Estimates, from a fitted model

The ML-estimated conductivity effective mass of electrons of GeSbBr (P6_3mc, No. 186) is 0.21 m₀ at ambient temperature.